Estimates, from a fitted model

# ML-estimated enthalpy of formation from the elements [eV per atom]
RbUS3 | -1.66
PuSn | -0.65
Th2Rh7 | -0.61
Pa3Sn2I8Br15 | -1.11
Rb4ThS5 | -1.64